Estimated by a model fitted to DFT

According to ML-predicted r2SCAN+rVV10, hexagonal ThNi$_2$(0001)/monoclinic TaSb$_2$(001) has a work of separation W$_{sep}$ of 3.8 J m-2.
At the ML-predicted r2SCAN+rVV10 level, W(110) (Im$\bar{3}$m)/cubic LuMg(100) shows a work of separation W$_{sep}$ of 3.5 J m-2.
At the ML-predicted r2SCAN+rVV10 level, Fm-3m Au(110) on R-3m Sb2Te3(0001) (remark: this method failed a lab check: work of separation) shows a work of separation W$_{sep}$ of 1 J m-2.
According to ML-predicted r2SCAN+rVV10, P63/mmc ZrNi3(0001) on Im-3m Na(110) has a work of separation W$_{sep}$ of 1.5 J m-2.
At the ML-predicted r2SCAN+rVV10 level, tetragonal Zr$_2$Si(101)/orthorhombic YGe(001) shows a work of separation W$_{sep}$ of 2.4 J m-2.
According to ML-predicted r2SCAN+rVV10, hexagonal Ho(10$\bar{1}$0)/cubic TbHg(110) has a work of separation W$_{sep}$ of 2.3 J m-2.
At the ML-predicted r2SCAN+rVV10 level, monoclinic Ni$_3$Sn$_4$(100)/tetragonal Mg$_2$NF(100) (remark: this method failed a lab check: work of separation) shows a work of separation W$_{sep}$ of 1.6 J m-2.
At the ML-predicted r2SCAN+rVV10 level, hexagonal CaAgAs(0001)/trigonal HfS$_2$(0001) shows a work of separation W$_{sep}$ of 0.7 J m-2.
According to ML-predicted r2SCAN+rVV10, cubic LaZn(110)/cubic OsSi(110) (remark: this method failed a lab check: work of separation) has a work of separation W$_{sep}$ of 3.3 J m-2.
According to ML-predicted r2SCAN+rVV10, P42/mnm MoO2(100) on Cmcm Pd3Te2(110) has a work of separation W$_{sep}$ of 0.6 J m-2.
At the ML-predicted r2SCAN+rVV10 level, P4/mbm V3B2(201) on P63/mcm Zr5Ge3(10-10) shows a work of separation W$_{sep}$ of 4.3 J m-2.
At the ML-predicted r2SCAN+rVV10 level, orthorhombic W$_2$C(111)/cubic Li(110) shows a work of separation W$_{sep}$ of 2.7 J m-2.